This document contains no calculations or measurements, only machine-learned estimates of what each named method would give. Some random noise has been added.

Within the estimated r²SCAN approximation, the bulk-to-interface transfer energy (dopant energy at the best interface site minus that in the semiconductor) for interstitial Na at the Hf2La2O7/Si(100) interface (remark: an idealized interface; a learned potential made the glass) takes the value -3.2 eV.
With the estimated HSE06 functional, the E_bind for neutral defects (energy cost of separating the pair) for a Ru interstitial defect neighboring a Mo interstitial defect in zinc selenide works out to 1.9 eV.
System: a Mn–In defect pair (Mn_i–In_Ge) in α-Ge; functional: estimated HSE06; pairing energy (neutral pair from neutral constituents, positive = bound): 1.2 eV.
For the relaxed adhesion energy (work per area to split the interface, minimized over which surface keeps the impurity) for Sr(111) deposited over S at a dose of 4.9e14 cm^-2 on N-terminated Ta2N(-12-11) (remark: not checked against measurements), the estimated r²SCAN value is 1.1 J/m².
Going by estimated r²SCAN, the work of separation for the Ce(111)/C54-structured TiSi2(111) stack with Cl at an areal density of 6.7 nm^-2 between the layers (remark: not checked against measurements) should be 1.4 J/m².
Next is a Zn interstitial next to a substitutional H impurity at the O site (Zn_i–H_O) in α-quartz germanium oxide (P3121), where estimated HSE06 puts the pairing energy for neutral defects (positive = bound) at 2.3 eV.
The short answer is that the estimated HSE06 neutral-interstitial binding energy for the complex formed when one Zn atom in an interstitial position joins the dopant-decorated vacancy SnV in germanium (Ge) is 3.9 eV.
In estimated HSE06, the binding energy (positive if they attract) (between neutral defects) associated with Au on Al's site next to Ru on La's site in rhombohedral LaAlO3 (R-3c) is 0.3 eV.
Property: association energy (neutral pair from neutral constituents, > 0 is attractive); system: the complex formed by platinum substituting for aluminum and tellurium substituting for oxygen (PtAl–TeO) in corundum (Al2O3); estimated HSE06 value: 2.2 eV.
The estimated HSE06 result for the binding energy of the complex for neutral defects (positive = bound) of the (Ni_i–In_La) defect complex in A-La2O3 is 1.4 eV.
Using estimated HSE06, we find that the binding energy of the added interstitial for the defect in diamond cubic Si made by adding an interstitial W atom to a vacancy with four Sb on neighbouring lattice sites (remark: all defects neutral) is about 1.5 eV.
The value we adopt for the estimated r²SCAN+rVV10 film-substrate work of separation (including relaxation, with the impurity remaining on the surface where it is more stable) of Al(001) in contact with rutile-structured TiO2(110) across an interface containing O impurities at 8.4e14 cm⁻² (remark: this method failed a lab check: a work of adhesion's change between two substrates) is 2.15 J/m².
Q: What is the estimated HSE06 binding energy of the complex for neutral defects (> 0 is attractive) for Ta incorporated on the Al sublattice next to an O interstitial (Ta_Al–O_i) in θ-aluminum oxide? A: 5.50 eV.
The relaxed work of separation obtained with estimated r²SCAN for the CuZn(110)/Zr-terminated Zr2SnC(0001) boundary decorated with 8.2 atoms/nm² of P (remark: not checked against measurements) is about 1.94 J/m².
Density functional theory with estimated HSE06 puts the total binding energy (energy released on assembling the neutral cluster from isolated neutral defects) for a vacant site bordered by one Mg and one Sn in substitutional positions in diamond-cubic Ge (Fd-3m) at 2.3 eV.
